# ML estimates

When amorphous SiTiYOxNy (Si:Ti:Y = 48:47:5, O:N = 75:25) is calculated with ML-r2SCAN (remark: a learned potential made the glass), the estimated gap with tail states is 2.11 eV.